CaGa2Ge2H6O11 (Cmcm) | ML-r2SCAN shifted to the HSE06 gap | refractive index n (λ → ∞): 1.67
AlY3V4O16 (C222) | ML-DFT-r2SCAN | zero-point energy: 75 meV per atom
La2Pt3AuGe4 (Ibam) | ML-DFT-r2SCAN | Fermi-surface rms average of vF: 5.71 ×10⁵ m/s
Rb2SiSe4 (C2/m) | ML-r2SCAN+SOC | linear spin-splitting coefficient for holes: 0.0000 eV Å
LaAlS3 (Ama2) | ML-HSE06+D3 | estimated minimum direct band gap: 3.34 eV
SmTaVO6 (P42nm) | ML-r2SCAN+U (remark: 4f moments left out) | θCW: 2 K
SrH2Cl4 (R-3m) | ML-r2SCAN+rVV10 | transverse contraction ratio: 0.333
Ca2AgFe2 (Immm) | ML-DFT-r2SCAN | plasmonic figure of merit −ε′/ε″ at 633 nm: 0.26
Ba3BN3 (P4/mmm), T = 300 K | ML-DFT-r2SCAN | heat-capacity-weighted anharmonic linewidth-to-frequency ratio in percent: 5.49
InNbB2O6 (Pmn21) | ML-DFT-r2SCAN | polaronic binding energy of a hole: 304 meV
Zr6Ir5Ti (Immm) | ML-DFT-r2SCAN | C_abs/V of a small sphere in water (400–700 nm): 15.4 μm²/μm³
Sn5Co2Au2 (Cmce) | ML-DFT-r2SCAN | maximum Drude plasma frequency: 3.67 eV
TaCo8 (I4/mmm) | ML-DFT-r2SCAN | net magnetization: 1.424 T
Ba2CuTeO6 (C2/m) | ML-r2SCAN+U | estimated minimum direct band gap: 1.94 eV
Ga2SnTiTe6 (Fdd2) | ML-r2SCAN+rVV10 | estimated dE_g/d ln V: 1.79 eV
ZrTiAl (P3m1) | ML-DFT-r2SCAN | cell volume per atom: 18.8 Å3/atom